Estimates for ideal, clean interfaces

Compound & Method & Remark & Result \\
\hline
Na (110) coating on SrVO$_{3}$ (110) & ML-r2SCAN+rVV10 & this method has passed no lab check, and failed one on pairs that react & interfacial cleavage energy 0.93 J/m² \\
P6$_{4}$22 TaSi$_{2}$ (10-11)/P6$_{3}$22 BaAl$_{2}$O$_{4}$ (0001) interface & ML-r2SCAN+rVV10 & this method failed a lab check: work of separation & work of separation (WoS) 1.29 J/m² \\
Cmcm TaB (111)/Fd-3m C (111) interface & ML-r2SCAN+rVV10 & this method failed a lab check: work of separation & work of separation (WoS) 5.65 J/m² \\
P6/mmm ThNi$_{2}$ (10-10)/Fm-3m Al (110) interface & ML-r2SCAN+rVV10 & - & work of separation (WoS) 4.54 J/m² \\